Estimated by a model fitted to DFT

estimated HSE06 run on polar orthorhombic HfO2, nearest-neighbor pair of a Li atom at an interstitial site and W on the Hf site finished: neutral complex dissociation energy = 1.25 eV
ML-HSE06 run on 4H-SiC (P63mc), N_C-Cl_i complex finished: binding energy for all-neutral constituents = 2.64 eV